ML-r2SCAN predicts that the (211) surface of B3H10Rb [Fm-3m] (from the bulk band edges) has an ionization potential of 8.06 eV.
ML-r²SCAN+rVV10 predicts that the (100) surface of Pb2GaSbS5 [Cmc21] (from the bulk band edges) has an ionization potential of 5.42 eV.
ML-r2SCAN predicts that the (110) surface of V2Pt3Se8 [Pbam] (from the bulk band edges) has an ionization potential of 5.37 eV.
ML-HSE06 gives the (001) surface of Al2Ga2In5Sb9 [Cc] (from the bulk band edges) an ionization potential of 4.65 eV.
ML-HSE06 gives the (10-1) surface of CaGeO3 [C2/c] (from the bulk band edges) an ionization potential of 8.45 eV.
ML-HSE06 gives the (01-12) surface of AuBiO2 [R-3m] (from the bulk band edges) an ionization potential of 5.09 eV.
ML-r²SCAN+rVV10 gives the (001) surface of AgCu3Np4Te8 [P4mm] (from the bulk band edges) an ionization potential of 4.58 eV.
ML-r2SCAN predicts that the (001) surface of Al4O7Sr [C2/c] (from the bulk band edges) has an ionization potential of 6.53 eV.